Surrogate-model predictions

| Compound | Symmetry | Case | Functional | Binding energy of the complex (F(C)^••• + Y(Si)′ ⇌ (F(C)–Y(Si))^••, > 0 is attractive) [eV] |
|---|---|---|---|---|
| 4H-silicon carbide | No. 186 | F–Y complex (F(C)–Y(Si)) | ML-HSE | 3.29 |